# ML estimates for real and hypothetical materials

Crystal	Symmetry	Method	Result
Fr(NH3)NH2	C2221	ML-HSE06	high-frequency dielectric constant ε∞ 2.68
Sr3V2Se4S4	I-4	ML-r²SCAN	ion-clamped dielectric constant (r²SCAN) 7.48
Al11SbSe26	C2	ML-r²SCAN	ion-clamped dielectric constant (r²SCAN) 6.66
Cr4As4Se3S33	P2/m	ML-r²SCAN	ion-clamped dielectric constant (r²SCAN) 5.58
RaInAlSe4	P4/nbm	ML-HSE06	high-frequency dielectric constant ε∞ 5.10
Rb2CdSnS4	I-42m	ML-HSEsol	high-frequency dielectric constant ε∞ 4.24
nickel gallate	Fdd2	ML-HSE06	high-frequency dielectric constant ε∞ 3.74
SrCa2C3Se2	I4/mcm	ML-r²SCAN	ion-clamped dielectric constant (r²SCAN) 5.28
Al5O3N3	Pmm2	ML-HSE06	high-frequency dielectric constant ε∞ 3.26
Ba2ScAlO6	R-3m	ML-r2SCAN+U and HSE06	high-frequency dielectric constant ε∞ 3.92
(NO)(BF4)	P21/m	ML-HSE06	high-frequency dielectric constant ε∞ 2.05
Mn2ScSbO6	R3	ML-PBEsol+U	high-frequency dielectric constant ε∞ 4.56